Approximate values: calculated results with some random noise added.

Going by approximate r2SCAN+rVV10 with HSE06 band edges, the conduction band discontinuity ΔE_c (positive if higher in the top layer) for the 2D heterostructure MoS2/ZrS3 should be about -0.1 eV.
If you need the conduction band discontinuity ΔE_c (positive if higher in the top layer) for the 2D heterostructure TeO2/MoTe2, approximate r2SCAN+rVV10 with HSE06 band edges gives about 1.1 eV.
The approximate r2SCAN+rVV10 with HSE06 band edges functional places the conduction band discontinuity ΔE_c (positive if higher in the top layer) for the 2D heterostructure TeO2/GaS at about 0.79 eV.
We report the approximate r2SCAN+rVV10 with HSE06 band edges conduction band discontinuity ΔE_c (positive if higher in the top layer) for the 2D heterostructure SrFI/HfSe3 as about 2.89 eV.
The approximate r2SCAN+rVV10 with HSE06 band edges data give the conduction band discontinuity ΔE_c (positive if higher in the top layer) for the 2D heterostructure Bi2Se3/antimonene (remark: unreliable, as it has next to no gap) as -2.03 eV.
We report the approximate r2SCAN+rVV10 with HSE06 band edges conduction band discontinuity ΔE_c (positive if higher in the top layer) for the 2D heterostructure Sb2Te2Se/HfSe2 as 0.0 eV.
What does approximate r2SCAN+rVV10 with HSE06 band edges give for the conduction band discontinuity ΔE_c (positive if higher in the top layer) of the 2D heterostructure MoSTe/MoSeS? about 1.02 eV.
The value we adopt for the approximate r2SCAN+rVV10 with HSE06 band edges conduction band discontinuity ΔE_c (positive if higher in the top layer) of the 2D heterostructure MoSeTe/WSeS is 0.88 eV.
For the 2D heterostructure MoxW1−xSe2 (x = 0.5)/BiITe, the approximate r2SCAN+rVV10 with HSE06 band edges conduction band discontinuity ΔE_c (positive if higher in the top layer) is about 1.6 eV.
Going by approximate r2SCAN+rVV10 with HSE06 band edges, the conduction band discontinuity ΔE_c (positive if higher in the top layer) for LaOCl on ZrNCl should be about 2.2 eV.
The conduction band discontinuity ΔE_c (positive if higher in the top layer) that approximate r2SCAN+rVV10 with HSE06 band edges assigns to the 2D heterostructure WSTe/SnSe2 (remark: unreliable, as it has next to no gap) is about 1.03 eV.
Result for the 2D heterostructure CaFI/BiOCl, approximate r2SCAN+rVV10 with HSE06 band edges level, conduction band discontinuity ΔE_c (positive if higher in the top layer): 2.5 eV.
The entry for the 2D heterostructure SnS2/BiOI records the approximate r2SCAN+rVV10 with HSE06 band edges conduction band discontinuity ΔE_c (positive if higher in the top layer) as -0.01 eV.
